Surrogate-model predictions

[surrogate HSE06] 4H-silicon carbide, Sc-Sr pair (Sc_{Si}–Sr_{C}): pair binding energy ((Sc_{Si}-Sr_{C})^{•} formed from Sc_{Si}′ + Sr_{C}^{••}, energy released on pairing) = 1.92 eV
[estimated HSE06] monoclinic HfO2 (space group P21/c), interstitial Co next to interstitial N: pair binding energy ((Co_{i}-N_{i})′′′′ formed from Co_{i}′ + N_{i}′′′, energy released on pairing) = 0.11 eV